Estimated by a model fitted to DFT

With ML-estimated HSE06, we obtain for an extra Li atom between lattice sites as a nearest neighbour of Mo on the Hf sublattice in polar orthorhombic HfO2 a pair binding energy (Mo_Hf(-1) + Li_i(+1) → Mo_Hf–Li_i(0)) of 0.47 eV.
With ML-estimated HSE06, we obtain for a nearest-neighbor pair of F on the Si site and Al at a Si site in 3C-SiC a binding energy of the pair in charge state 0 of 0.87 eV.
Calculations on a complex of Sb on the Al site and Si replacing an Al atom in theta-Al2O3 (C2/m) with estimated HSE06 yield a binding energy with pair and constituents neutral of 0.73 eV.